{"compound": "Y3MgFe", "space_group": "C2/m", "system": "(401) surface", "method": "ML-r²SCAN", "vacuum work function [eV]": 3.15}
{"compound": "Im-3m Li(110) on Pnma MoO3(100)", "method": "ML-r²SCAN+rVV10", "remark": "this method failed a lab check", "work of interfacial separation [J/m2]": 3.86}
{"compound": "Cu(001) on top of LiYF4(112) (scheelite structure)", "method": "ML-r²SCAN+rVV10", "remark": "this method failed a lab check", "work of separation (WoS) [J/m2]": 0.48}
{"compound": "C3H14F5O", "space_group": "P63/mmc, #194", "method": "ML-r²SCAN+rVV10", "mh [m₀]": 13.6}
{"compound": "As10Ge4HgSi5", "space_group": "C2, #5", "method": "ML-r²SCANh", "high-frequency dielectric constant": 11.2}
{"compound": "omega-phase Ti", "system": "dilute solid solution of iridium", "method": "ML-r²SCAN", "solution energy referenced to the solute's elemental chemical potential [eV]": -1.47}
{"compound": "C2MoU", "space_group": "R-3m, #166", "system": "(10-14) face", "method": "ML-r²SCAN", "vacuum work function [eV]": 2.95}
{"compound": "SiIF3", "space_group": "P4/mcc", "method": "ML-r²SCAN+rVV10", "E_form [eV/atom]": -2.66}
{"compound": "Ba3La2Sb4", "space_group": "P63/mcm, #193", "method": "ML-r²SCAN", "E_form [eV/atom]": -1.37}
{"compound": "Mo4Nb9S", "space_group": "P63/mmc, #194", "system": "neutral sulfur monovacancy (V_S), S-rich", "method": "ML-r²SCAN", "formation enthalpy [eV]": 3.81}
{"compound": "amorphous Si75Mo14Hf11 oxynitride with 80% N", "method": "ML-r²SCAN", "remark": "a learned potential made the glass", "static dielectric constant": 11.4}
{"compound": "As8Mg5", "space_group": "C2/m, #12", "system": "vacancy-mediated magnesium self-diffusion, ion charge: 2, path: the easiest", "method": "ML-HSE06 on a learned potential's paths", "diffusion energy barrier [eV]": 0.93}
{"compound": "C2HCsN8", "space_group": "Pc, #7", "method": "ML-r²SCAN", "high-frequency dielectric constant": 2.58}
{"compound": "Al4MnNiV6", "space_group": "P6/mmm, #191", "method": "ML-r²SCAN", "plasma frequency ωp [eV]": 2.42}
{"compound": "TaRh3/InGaP2(001) contact", "method": "ML-r²SCAN", "energy per unit interface area [J/m2]": 0.14}
{"compound": "Mo(110) on top of Al-terminated LiAlO2(101) (γ-LiAlO2 structure)", "method": "ML-r²SCAN+rVV10 with HSE06 band edges", "Ec − EF at the interface [eV]": 2.83}